Machine-learning estimates, not calculations

## α-GaN, F on N's site next to S on N's site
surrogate HSE06 results
binding energy (positive if they attract) (Fermi level at the conduction band's bottom): 0.69 eV

## monoclinic HfO2, nearest-neighbor pair of interstitial N and a Mn atom at an interstitial site
ML-predicted HSE06 results
binding energy (positive if they attract) (Mn_i(+1) + N_i(-3) → Mn_i–N_i(-2)): 1.73 eV

## 4H-SiC, nearest-neighbor pair of interstitial Na and Bi substituting for C
ML-HSE06 results
binding energy (positive if they attract) (between neutral defects): 1.56 eV

## GaAs, Be interstitial paired with the vanadium interstitial
ML-predicted HSE06 results
pair binding energy (positive = bound) for Beᵢ (q = 0) + vanadiumᵢ (q = +1) → (Beᵢ-vanadiumᵢ) (q = +1): 0.87 eV